Surrogate-model predictions:

[ML-r²SCAN] trigonal ordered MnAl0.4Ga0.6Fe4 [P-3m1]: predicted band-gap energy = 0.0 eV
[ML-r²SCAN] hexagonal lead beryllium aluminum oxide PbBe3Al2O7 [P63mc]: bulk modulus K = 184 GPa
[ML-r²SCAN] melt-quenched amorphous Si–Ta–Y–O–N (24.7 at.% Si, 6.5 at.% Ta, 5.1 at.% Y, 44.6 at.% O and 19.1 at.% N) (remark: a learned potential made the glass): predicted band gap including tail states = 2.8 eV
[ML-r²SCAN+rVV10] 1L-ZrSe2 on a titanium nitride (100) electrode: unrelaxed W_sep = 1.0 J/m^2
[ML-r²SCAN+rVV10] TlSn2Br5 [I4/mcm], (001) surface, from the bulk band edges: IP = 5.9 eV
[ML-r²SCAN] WSi3 in contact with amorphous hafnium oxide (remark: a learned potential made the glass; this method failed a lab check): effective gate work function φ_m,eff = 3.9 eV
[ML-r²SCAN] hexagonal intermetallic Sc6Hf2Ti [P-6m2]: G-modulus = 42 GPa
[ML-r²SCAN] trigonal strontium zinc oxide SrZn4O5 [P3m1] (remark: without LO-TO splitting): highest Γ-point phonon frequency = 600 cm⁻¹
[ML-r²SCAN] rhombohedral Rb3MoO3F3 [R3]: heat of formation = -2.6 eV atom⁻¹
[ML-r²SCAN] monoclinic calcium thorium nitride CaTh4N6 [C2/m], (11-2) face: IP = 3.3 eV
[ML-r²SCAN] amorphous Se86Ge14 oxide (remark: a learned potential made the glass): static dielectric constant ε_0 = 9
[ML-GGA-PBEsol] tetragonal hafnium tin oxide Hf7SnO16 [I-4m2] (remark: without LO-TO splitting): highest Γ-point phonon frequency = 709 cm⁻¹
[ML-HSE06] rhombohedral Sr2O(CN2) [R-3m], Pr_Sr defect (remark: further charges may be stable; 4f levels left out): transition level ε(+1/0) measured from the VBM = 4.4 eV
[ML-r²SCAN+rVV10 and HSE06] monoclinic C6H12MnN8O2 [C2/c]: static ε_r = 4.3
[ML-r²SCAN] melt-quenched amorphous In–Sn–Ga–O (19.7 at.% In, 10.2 at.% Sn, 8 at.% Ga and 62 at.% O) (remark: a learned potential made the glass): static dielectric constant ε_0 = 15
[ML-HSE06 with spin–orbit coupling] Si0.125Ge0.875/Si0.21875Ge0.78125 on Ge(001) (remark: this method failed a lab check): conduction band offset (Si0.21875Ge0.78125 relative to Si0.125Ge0.875) = -0.1 eV
[ML-RPBE] tetragonal lanthanum cobalt boride LaCo2B2 [I4/mmm], (001) face: DFT-RPBE adsorption energy E_ads of N = -1.3 eV
[ML-r²SCAN] tetragonal magnesium barium telluride MgBa3Te4 [I-42m]: ε_∞ (r2SCAN) = 5.3
[ML-r²SCAN] crystalline Be on amorphous ZrO2 (remark: a learned potential made the glass): rigid work of separation = 2.2 J/m^2
[ML-r²SCAN+D4] rhombohedral tantalum sulfide TaS3 [R-3]: predicted band-gap energy = 0.0 eV
[ML-r²SCAN+rVV10 with HSE06 band edges] 1L-WS2 on a tantalum(110) electrode (remark: this method failed a lab check): barrier height Φ_Bn = 0.8 eV
[ML-r²SCAN+rVV10] ruthenium aluminide (110)/niobium diselenide (0001) stack (remark: this method failed a lab check): separation work = 1.8 J/m^2
[ML-r²SCAN] orthorhombic rubidium gadolinium scandium oxide Rb2GdScO4 [Pnnm]: ε_inf = 3.7
[ML-r²SCAN+rVV10] melt-quenched amorphous Sn–Ga–Zn–B–O (15.7 at.% Sn, 10 at.% Ga, 7.3 at.% Zn, 5.4 at.% B and 61.7 at.% O) (remark: a learned potential made the glass): Young modulus = 113 GPa